LaMn5Si3 in Cmcm / ML-DFT-r2SCAN / Poisson ratio 0.20
LaVON₂ in No. 14 / ML-DFT-r2SCAN / Poisson ratio 0.29
BaPtSb in No. 187 / ML-r2SCAN+rVV10 / Poisson ratio 0.33
CaNbPt₆ in No. 123 / ML-DFT-r2SCAN / Poisson ratio 0.31
Mg₅PtAg₄ in No. 123 / ML-DFT-r2SCAN / Poisson ratio 0.33
Ca₁₂Cr₅C₁₅ in No. 189 / ML-DFT-r2SCAN / Poisson ratio 0.26
LaAgCo2Si in Imm2 / ML-DFT-r2SCAN / Poisson ratio 0.33
Co₁₃Si₂ in No. 2 / ML-DFT-r2SCAN / Poisson ratio 0.32
BiGaIn₂O₆ in No. 146 / ML-DFT-r2SCAN / Poisson ratio 0.33
CaMg3Ti3AuO6F10 in P1 / ML-DFT-r2SCAN / Poisson ratio 0.31
YAuGa in C2/m / ML-DFT-r2SCAN / Poisson ratio 0.28
YSc₂Co₅Si₂C in No. 160 / ML-DFT-r2SCAN / Poisson ratio 0.27
FeAl₂Sn₂ in No. 139 / ML-DFT-r2SCAN / Poisson ratio 0.30
Ba₃Mo₂O₇ in No. 69 / ML-r2SCAN+U / Poisson ratio 0.29
Pd5SiAs in P4/mmm / ML-DFT-r2SCAN / Poisson ratio 0.38
Bi₂Sr₃Te₆ in No. 160 / ML-r2SCAN+rVV10 / Poisson ratio 0.26
V3Fe2Ge in P4/mmm / ML-DFT-r2SCAN / Poisson ratio 0.25
LuB₂S₂ in No. 127 / ML-DFT-r2SCAN / Poisson ratio 0.25
HfMnBMo3 in P2/c / ML-DFT-r2SCAN / Poisson ratio 0.28
TiTa3Ru4 in Pmmm / ML-DFT-r2SCAN / Poisson ratio 0.35
Na₅Li₃₅Se₂S₁₄F₈ in No. 200 / ML-DFT-r2SCAN / Poisson ratio 0.21
SiZrSe in No. 129 / ML-DFT-r2SCAN / Poisson ratio 0.19
Np₃Ta₄Sn₂ in No. 12 / ML-DFT-r2SCAN / Poisson ratio 0.31
AgSrInSn in No. 38 / ML-DFT-r2SCAN / Poisson ratio 0.28
TiNi5 in F-43m / ML-DFT-r2SCAN / Poisson ratio 0.29
CaYMn₂Se₅ in No. 123 / ML-r2SCAN+rVV10 / Poisson ratio 0.34
Dy₃CuSnSe₇ in No. 173 / ML-r2SCAN+rVV10 / Poisson ratio 0.30
Zn₄MoN₄ in No. 4 / ML-DFT-r2SCAN / Poisson ratio 0.32
V₆IrPt in No. 200 / ML-DFT-r2SCAN / Poisson ratio 0.28
Hf₂N in No. 62 / ML-DFT-r2SCAN / Poisson ratio 0.26
HfAgRh in Amm2 / ML-DFT-r2SCAN / Poisson ratio 0.37
KSn₂S₄ in No. 8 / ML-r2SCAN+rVV10 / Poisson ratio 0.28